# ML estimates for real and hypothetical materials (not first-principles results)

Q: What does ML-r2SCAN+rVV10 give for hexagonal Zn₂HgBaSe₄ in P6₃cm?
A: The F_vib(600 K) is -220 meV per atom.

Q: What does ML-r2SCAN+U give for rhombohedral CoAs₂O₆ in R32?
A: The F_vib(600 K) is -8 meV per atom.

Task: estimate the ML-r2SCAN+rVV10 result for orthorhombic K₂As₂S₆ in Immm.
Answer: F_vib(600 K) -167 meV per atom

Task: estimate the ML-r2SCAN+rVV10 result for Mg2SnSiAs4 in I-4.
Answer: F_vib(600 K) -139 meV per atom

Q: What does ML-r2SCAN+rVV10 give for tetragonal In₂GeTe in I4̄2d?
A: The F_vib(600 K) is -219 meV per atom.

Q: What does ML-r2SCAN+rVV10 give for tetragonal ordered Ba₀.₅Sr₀.₅Te in P4/mmm?
A: The F_vib(600 K) is -253 meV per atom.

Q: What does ML-r2SCAN+rVV10 give for rhombohedral ordered ZnSn₀.₅Si₀.₅As₂ in R3̄?
A: The F_vib(600 K) is -152 meV per atom.

Task: estimate the ML-r2SCAN result for Cd3CoAgTeO9 in Pm.
Answer: F_vib(600 K) -69 meV per atom

Task: estimate the ML-r2SCAN+rVV10 result for Sc4Mo3W9S32 in P-6m2.
Answer: F_vib(600 K) -83 meV per atom

Task: estimate the ML-r2SCAN result for hexagonal HfNa₂F₆ in P6̄2m.
Answer: F_vib(600 K) -88 meV per atom

Q: What does ML-r2SCAN+U give for monoclinic GaCuBaBr₇ in Cc?
A: The F_vib(600 K) is -238 meV per atom.

Q: What does ML-r2SCAN+U give for orthorhombic Mn₃Co₂O₈ in Pmn2₁?
A: The F_vib(600 K) is -13 meV per atom.

Q: What does ML-r2SCAN give for BaCa(ZrO3)2 in P21/m?
A: The F_vib(600 K) is -74 meV per atom.

Task: estimate the ML-r2SCAN result for trigonal IrRuBaF₆ in P312.
Answer: F_vib(600 K) -114 meV per atom

Task: estimate the ML-r2SCAN result for orthorhombic In₂Ca₃Si₂ in Amm2.
Answer: F_vib(600 K) -167 meV per atom

Task: estimate the ML-r2SCAN+U+rVV10 result for triclinic Mo₂MnO₈ in P1̄.
Answer: F_vib(600 K) -25 meV per atom

Task: estimate the ML-r2SCAN+rVV10 result for monoclinic SnHgCu₂TeS₃ in P2₁.
Answer: F_vib(600 K) -185 meV per atom

Task: estimate the ML-r2SCAN+U result for tetragonal CaZnGeO₄ in P4₁22.
Answer: F_vib(600 K) -41 meV per atom

Q: What does ML-r2SCAN give for cubic GaCsO₂ in Fd3̄m?
A: The F_vib(600 K) is -118 meV per atom.

Task: estimate the ML-r2SCAN+U result for cubic Pt₂Co₂O₇ in Fd3̄m.
Answer: F_vib(600 K) -40 meV per atom

Task: estimate the ML-r2SCAN+rVV10 result for MgZn3TeS3 in Im-3.
Answer: F_vib(600 K) -141 meV per atom

Q: What does ML-r2SCAN+U give for monoclinic RuMnCo₂O₈ in C2/c?
A: The F_vib(600 K) is -12 meV per atom.

Task: estimate the ML-r2SCAN result for tetragonal Al₂FeSe₄ in P4̄2m.
Answer: F_vib(600 K) -144 meV per atom

Q: What does ML-r2SCAN+rVV10 give for tetragonal YPO₄ in I4₁/acd?
A: The F_vib(600 K) is -2 meV per atom.

Q: What does ML-r2SCAN give for orthorhombic Pt₃Ni₆Mn₃Mg₆Y₂ in Imma?
A: The F_vib(600 K) is -143 meV per atom.

Task: estimate the ML-r2SCAN+rVV10 result for Cs2P2S6 in Immm.
Answer: F_vib(600 K) -149 meV per atom

Task: estimate the ML-r2SCAN result for tetragonal Zn₃IrSr in I4mm.
Answer: F_vib(600 K) -206 meV per atom

Task: estimate the ML-r2SCAN+rVV10 result for monoclinic Ag₂Te₂S in C2/m.
Answer: F_vib(600 K) -247 meV per atom

Task: estimate the ML-r2SCAN+rVV10 result for monoclinic CoTeS₄ in P2/m.
Answer: F_vib(600 K) -116 meV per atom

Task: estimate the ML-r2SCAN result for cubic Cr₅ZnS₈ in F4̄3m.
Answer: F_vib(600 K) -98 meV per atom

Task: estimate the ML-r2SCAN+rVV10 result for monoclinic AgHC₂O₄ in P2₁/c.
Answer: F_vib(600 K) 21 meV per atom

Task: estimate the ML-r2SCAN result for hexagonal InMn₃Sb₅ in P6/mmm.
Answer: F_vib(600 K) -221 meV per atom